Approximate values from a learned model for possibly hypothetical materials.

Crystal; Space group; Theory; Estimated bandgap [eV]
MgCaBa12Br28; R-3; ML-HSE06; 5.50
cesium dimolybdate (Cs2Mo2O7); R-3c; ML-HSE06; 5.62
SbO2CdF6; Imm2; ML-HSE06; 3.13
AlSb2; Cmc21; ML-HSE06; 1.07